# Approximate values from a learned model for possibly hypothetical materials (not calculations)

crystal  symmetry  functional  bulk modulus [GPa]
Dy8Ge3Ir14Au9  Im-3m  ML-r2SCAN meta-GGA  176
Zr4GeBi2  C2/m  ML-r2SCAN+rVV10  105
AgCoIrF6  P-31c  ML-r2SCAN+U  55
Ga3As6N13  R3m  ML-r2SCAN meta-GGA  154
Rh5As2  P63cm  ML-r2SCAN+rVV10  222
Ti4MnRh3  P4/mmm  ML-r2SCAN meta-GGA  194
Pd2Ir5ZnB2  P4/mbm  ML-r2SCAN meta-GGA  271
MgSn4Te5  C2/m  ML-r2SCAN+rVV10  46